Formula; Space group; Case; Method; Remark; Result
PtNiBi2O6; P21/c, No. 14; at 300 kelvin; ML-r2SCAN+U; -; k_L (no isotope scattering) 3.7 W/mK
Al23O7; P-6, No. 174; -; ML-HSE06; -; predicted bandgap energy 0.00 eV
Rh2Si on AlGaN2(10-10); -; -; ML-r2SCAN with HSE06 band edges; this method failed a lab check; barrier height Φ_Bn 1.99 eV
ErRh2Si2; I4/mmm; (116) surface; ML-r2SCAN; -; surface energy 1.85 J/m²